Estimates for ideal, clean interfaces

Compound; Functional; Remark; W_sep [J m⁻²]
cubic LiCl(100) deposited on pyrochlore Ca2Nb2O7(110); ML-estimated r²SCAN+rVV10; -; 0.57
tetragonal TiH2(101) deposited on hexagonal TaSi2(10-10); ML-estimated r²SCAN+rVV10; -; 2.5
hexagonal Ru(0001) deposited on hexagonal Mg(0001); ML-estimated r²SCAN+rVV10; -; 3.03
Au(111)/tugarinovite-type MoO2(−101); ML-estimated r²SCAN+rVV10; this method has passed no lab check, and failed one on pairs that react; 0.58
α-V3S(101) deposited on tetragonal FePt(101); ML-estimated r²SCAN+rVV10; -; 3.67
hexagonal Ti(10-11) deposited on hexagonal NbN(10-10); ML-estimated r²SCAN+rVV10; -; 4.57
hexagonal Mo2GaC(0001) deposited on orthorhombic PtSi(101); ML-estimated r²SCAN+rVV10; -; 4.32
hexagonal C(0001) deposited on tetragonal Ir3Si(001); ML-estimated r²SCAN+rVV10; -; 0.54
CsCl-type TmTl(111) deposited on hexagonal Ru(10-11); ML-estimated r²SCAN+rVV10; -; 3.45
orthorhombic ZrPtGe(101) deposited on monoclinic BiVO4(11-1); ML-estimated r²SCAN+rVV10; this method failed a lab check: work of separation; 1.62
trigonal Ti2O(0001) deposited on cubic V3Ge(100); ML-estimated r²SCAN+rVV10; -; 4.39
tetragonal ZrAl3(101) deposited on tetragonal WSi2(001); ML-estimated r²SCAN+rVV10; -; 3.19
P63/mmc MnAs(10-10) on P6/mmm TaB2(10-11); ML-estimated r²SCAN+rVV10; -; 1.61
tetragonal TaAs(001) deposited on monoclinic TaSe3(001); ML-estimated r²SCAN+rVV10; -; 2.47
cubic ScPt3(111) deposited on tetragonal CoPt(100); ML-estimated r²SCAN+rVV10; -; 3.69
δ-NbN(100) deposited on δ-ZnCl2(010); ML-estimated r²SCAN+rVV10; this method failed a lab check: work of separation; 0.9
cubic ScS(100) deposited on monoclinic ZnAs2(100); ML-estimated r²SCAN+rVV10; this method failed a lab check: work of separation; 0.46
Be(0001)/anti-anatase-type Mo2N(001); ML-estimated r²SCAN+rVV10; this method has passed no lab check, and failed one on pairs that react; 3.27
δ-Ni2Si(101) deposited on bcc Nb(110); ML-estimated r²SCAN+rVV10; -; 4.55
P4/mmm BaNb4O6(100) on Fm-3m Al(100); ML-estimated r²SCAN+rVV10; -; 2.07
fcc Ni(100) deposited on cubic LuNiSb(100); ML-estimated r²SCAN+rVV10; this method failed a lab check: work of separation; 2.76
I4/mmm MoSi2(001) on C2/m Nb2Se(001); ML-estimated r²SCAN+rVV10; -; 1.76
tetragonal TaAs(103) deposited on FeB-type ZrGe(001); ML-estimated r²SCAN+rVV10; -; 1.93
tetragonal V8N(100) deposited on hexagonal NiAs(10-11); ML-estimated r²SCAN+rVV10; -; 4.29
A15 Nb3Te(110) deposited on tetragonal Ca2ZnN2(001); ML-estimated r²SCAN+rVV10; this method failed a lab check: work of separation; 2.23
hexagonal InGaO3(11-20) deposited on half-Heusler NbFeSb(100); ML-estimated r²SCAN+rVV10; -; 2.39
I4/m Ti4O5(100) on Cmcm Zr3AlN(001); ML-estimated r²SCAN+rVV10; -; 2.4
P42/nmc HfO2(100) on P21/c SrBiO3(10-1); ML-estimated r²SCAN+rVV10; -; 2.06
Pm-3m ThTe(110) on Pm-3m KZnF3(100); ML-estimated r²SCAN+rVV10; this method failed a lab check: work of separation; 1.36
tetragonal Fe2B(001) deposited on fcc Th(100); ML-estimated r²SCAN+rVV10; -; 4.43
I4/mmm Ba2SnO4(001) on P63mc CuI(10-10); ML-estimated r²SCAN+rVV10; -; 0.58
Fm-3m AcH2(110) on P-4m2 InGaAs2(100) [zincblende (110)]; ML-estimated r²SCAN+rVV10; this method failed a lab check: work of separation; 1.57